Properties predicted by machine learning for possibly hypothetical materials

We ran ML-r²SCAN+rVV10 on a cubic Na2S(111)/cubic BaZrO3(100) stack (remark: this method failed a lab check) and found that its work of separation is 0.98 J/m².
We ran ML-r²SCAN+rVV10 on a rhombohedral Sb(0001)/orthorhombic Ba3P4(110) stack (remark: this method failed a lab check) and found that its work of separation is 0.52 J/m².